At the ML-r2SCAN+rVV10 level, bilayer PdSO3 (remark: this method failed a lab check) shows a work of separation of 0.309 J/m².
According to ML-r²SCAN, orthorhombic NbO₅As (#36) has an estimated band gap of 3.44 eV.
According to ML-r²SCAN, orthorhombic Sn₅Hf₃O₁₆ (#65) (temperature: 300) has a mean lattice thermal conductivity with one isotope of each element at 300 K by the Boltzmann equation in r2SCAN of 25.6 W/(m K).
According to ML-HSE, cubic Os₂MoMg (#225) has an estimated band gap of 0.00 eV.
According to ML-r2SCAN+rVV10 with HSE06 band edges, monolayer WSi₂N₄/Au(110) (remark: this method failed a lab check) has an electron barrier of 1.26 eV.
According to ML-RPBE, the tetragonal Au₂Sr(112) surface (#141) has an adsorption energy of N by RPBE of 1.79 eV.
At the ML-r²SCAN level, orthorhombic Zn₃Ti₁₃ (#38) shows a formation energy of -0.05 eV/atom.
According to ML-HSE06 with spin–orbit coupling, the In₀.₂₅Ga₀.₇₅As₀.₁₂₅Sb₀.₈₇₅/In₀.₃₁₂₅Ga₀.₆₈₇₅As₀.₆₂₅P₀.₃₇₅ interface on Al₀.₂₅Ga₀.₇₅Sb(001) (remark: this method failed a lab check) has a hole barrier from the first layer into the second of 0.36 eV.
According to ML-r²SCAN, hexagonal GeNi₆Au (#187) has a formation energy of -0.01 eV/atom.
According to ML-r²SCAN, triclinic BiK₃O₄ (#2) has a bulk modulus of 37.5 GPa.
At the ML-r²SCAN level, crystalline AlTc/a-HfSiO₄ (remark: a learned potential made the glass) shows a unrelaxed work of separation of 1.49 J/m².
According to ML-r²SCAN, an isolated Ni solute atom in tetragonal zinc (#141) has a heat of solution from its element of -0.20 eV.